formula, space group, method, remark, result
"β-Al0.25In0.25Ga1.5O3/β-(AlxGa1−x)2O3 (x = 0.625) heterojunction, strained to β-In0.25Ga1.75O3 (010)", -, an ML model of a dielectric-dependent hybrid+SOC, this method failed a lab check, valence band offset E_v(β-Al0.25In0.25Ga1.5O3) − E_v(β-Al1.25Ga0.75O3) 0.1 eV
Ni(111)–PtSi(011) interface, -, ML-r2SCAN+rVV10, this method failed a lab check, work of separation 3.4 J/m2
VMnC, "P2/m, monoclinic", ML-r²SCAN, -, formation energy from the elements -0.4 eV per atom
ordered Mg0.5Zn0.5S0.5Se0.5, "I212121, orthorhombic", ML-r2SCAN+rVV10, -, shear modulus G 24 GPa